Approximate values from a learned model for known or invented materials (not simulated directly).

Calculations on the (101) surface of GeZnAlB6 (Imm2) with ML-DFT-r2SCAN yield a surface energy of 1.64 J m-2.

Calculations on the (112) surface of Zr4PdAl (I422) with ML-DFT-r2SCAN yield a surface energy of 1.80 J m-2.

Calculations on the (0001) surface of TlSc6O3 (P6_3/mmc) with ML-DFT-PBEsol yield a surface energy of 1.24 J m-2.

Calculations on the (001) surface of TiIr2Pt (P4/mmm) with ML-DFT-r2SCAN yield a surface energy of 3.03 J m-2.

Calculations on the (11-1) surface of TiMoScRu3Ga2 (P2/m) with ML-DFT-r2SCAN yield a surface energy of 2.23 J m-2.

With ML-DFT-r2SCAN, we obtain for the (001) surface of CaAg2In2 (P4/nmm) a surface energy of 0.80 J m-2.

Calculations on the (110) surface of Tl2ZnPbSe4 (I-42m) with ML-DFT-r2SCAN yield a surface energy of 0.18 J m-2.

Calculations on the (10-11) surface of PdIrSi (P-62m) with ML-DFT-r2SCAN yield a surface energy of 1.96 J m-2.

Calculations on the (33-1) surface of Zn3SeS2 (Cc) with ML-DFT-r2SCAN yield a surface energy of 0.49 J m-2.

With ML-DFT-r2SCAN, we obtain for the (11-20) surface of Sc2Nb3Zn (P6_3/mmc) a surface energy of 1.73 J m-2.

Calculations on the (013) surface of Ta20Os7Au3 (Amm2) with ML-DFT-r2SCAN yield a surface energy of 2.93 J m-2.

Calculations on the (131) surface of CaMgPbF6 (Cm) with ML-DFT-r2SCAN yield a surface energy of 0.52 J m-2.

Calculations on the (21-31) surface of Lu16Bi15MoO48 (R3) with ML-DFT-r2SCAN yield a surface energy of 0.89 J m-2.

Calculations on the (201) surface of CaPtSn (Pnma) with ML-DFT-PBEsol yield a surface energy of 1.03 J m-2.

Calculations on the (100) surface of BiSb (F-43m) with ML-DFT-r2SCAN yield a surface energy of 0.26 J m-2.

Calculations on the (201) surface of BiU2S6 (C2/m) with ML-r²SCAN+rVV10 yield a surface energy of 0.39 J m-2.

With ML-DFT-r2SCAN, we obtain for the (105) surface of WRu8 (I4/mmm) a surface energy of 2.86 J m-2.

With ML-DFT-r2SCAN, we obtain for the (110) surface of NbMnFeCo (F-43m) a surface energy of 2.43 J m-2.

With ML-DFT-r2SCAN, we obtain for the (130) surface of CuBe2SiSe4 (I-4) a surface energy of 0.41 J m-2.

Calculations on the (01-11) surface of Bi2SbTe3 (P-3m1) with ML-r²SCAN+D4 yield a surface energy of 0.37 J m-2.

With ML-DFT-r2SCAN, we obtain for the (11-24) surface of ZrPtAs (P63/mmc) a surface energy of 1.10 J m-2.

With ML-DFT-r2SCAN, we obtain for the (221) surface of NbCr5 (Cmmm) a surface energy of 2.54 J m-2.

Calculations on the (110) surface of Li2Pb2S3 (C2/m) with ML-DFT-r2SCAN yield a surface energy of 0.27 J m-2.

Calculations on the (01-15) surface of CaCrCu6B (R3m) with ML-DFT-r2SCAN yield a surface energy of 1.48 J m-2.